Q: What does ML-HSE06 + spin-orbit coupling give for the Cd0.625Zn0.375Se/MgS0.3125Se0.4375Te0.25 interface on InP(110) (remark: this method failed a lab check)?
A: The electron barrier from the first layer into the second is 1.1 eV.

Task: estimate the ML-r2SCAN meta-GGA result for a-SiO2/(Ce,W)Ox/a-HfO2 (Ce:W = 75:25 in the interlayer) (remark: a learned potential made the glass; this method failed a lab check; the HfO2 is largely crystalline).
Answer: threshold shift -0.49 V

Q: What does ML-HSE06 hybrid DFT give for InSnAlF6 (P1)?
A: The electronic permittivity is 3.0.

Task: estimate the ML-HSE06 + spin-orbit coupling result for In0.1875Al0.8125N/In0.0625Al0.8125Ga0.125N on GaN(0001) (remark: this method failed a lab check).
Answer: hole barrier from the first layer into the second 0.1 eV

Q: What does ML-r2SCAN meta-GGA give for the (0001) surface of BaSrP4N8 (P-31m)?
A: The ionization potential is 3.0 eV.

Q: What does ML-r²SCAN+rVV10 with HSE06 band edges give for I-42m Cu2HgGeS4(001) on Fm-3m NaCl(100)?
A: The valence offset (film less substrate) is 2.7 eV.

Q: What does ML-HSE06 hybrid DFT give for In6Si5Sn9Te2S29 (#72)?
A: The predicted band gap is 1.3 eV.

Q: What does ML-r²SCAN+rVV10 give for cadmium(0001)/1L platinum diselenide?
A: The unrelaxed work of separation is 0.6 J/m².

Task: estimate the ML-r²SCAN+U result for La15Ni12Ir2O42 (Cm).
Answer: formation energy -2.6 eV per atom

Task: estimate the ML-r2SCAN meta-GGA result for zinc metasilicate (#161).
Answer: mean lattice thermal conductivity with one isotope of each element at 300 K by the Boltzmann equation in r2SCAN 11 W/(m K)

Q: What does ML-DFT (PBEsol) give for CoRuSi (#129)?
A: The shear modulus is 100 GPa.

Q: What does ML-r2SCAN meta-GGA give for the PdZr/hafnium silicate interface (remark: a learned potential made the glass)?
A: The unrelaxed work of separation is 2.1 J/m².

Q: What does ML-r²SCAN+rVV10 with HSE06 band edges give for RbSmSe2(0001) (R-3m) on top of carbon(100) (Fd-3m) (remark: 4f levels left out)?
A: The valence offset (film less substrate) is 1.8 eV.

Q: What does ML-HSE06 + spin-orbit coupling give for the InP0.8125As0.1875/Cd0.6875Hg0.3125S interface on InP(001) (remark: this method failed a lab check)?
A: The hole barrier from the first layer into the second is 0.7 eV.

Q: What does ML-r2SCAN meta-GGA give for Ca2RhPtSn4 (Fm-3m)?
A: The bulk modulus is 80 GPa.

Task: estimate the ML-r2SCAN meta-GGA result for largely disordered Al on amorphous ZrO2 (remark: a learned potential made the glass; this method failed a lab check).
Answer: effective work function 3.6 eV

Q: What does ML-r²SCAN+rVV10 give for the (210) surface plane of BaSb2Te4 (#43)?
A: The ionization potential is 4.8 eV.

Task: estimate the ML-r2SCAN meta-GGA result for BeSnP2 (I-42d) (at 300 K).
Answer: isotopically pure lattice thermal conductivity 40 W/(m K)

Task: estimate the ML-r2SCAN meta-GGA result for Mg2BiAu3 (Pm).
Answer: formation energy -0.4 eV per atom

Task: estimate the ML-r2SCAN meta-GGA result for crystalline Nb3VN4 on amorphous Al2O3 with 4.5 O/nm² between them (remark: a learned potential made the glass).
Answer: unrelaxed work of separation 3.3 J/m²

Task: estimate the ML-r²SCAN with HSE06's shift result for a-B0.53Ge0.19Sc0.17Ga0.11Ox (remark: a learned potential made the glass; this method failed a lab check).
Answer: predicted Tauc gap 5.8 eV

Q: What does ML-r²SCAN+rVV10 give for MgInPSe (#115)?
A: The shear modulus is 22 GPa.

Task: estimate the ML-r2SCAN meta-GGA result for N and O on each other's sites in Zr2NO (#194) (charge: 0).
Answer: energy to exchange two nearby atoms 0.0 eV

Task: estimate the ML-r2SCAN meta-GGA result for Cu and Y on each other's sites in LaCuY (#189) (charge: 0).
Answer: energy to exchange two nearby atoms 1.7 eV